| crystal | space group | method | result |
|---|---|---|---|
| Ca4F10Mn | R-3m | ML-r2SCAN+U and HSE06 | electronic dielectric constant 2.20 |
| Ca2Sb2Zn | Cmc2_1 | ML-r2SCAN | electronic part of the relative permittivity at the r²SCAN level 11.0 |
| FeV(BO3)2 | R32 | ML-r2SCAN+U and HSE06 | electronic dielectric constant 4.18 |
| InO12RhSc2Zn6 | R3 | ML-r2SCAN | electronic dielectric constant 4.73 |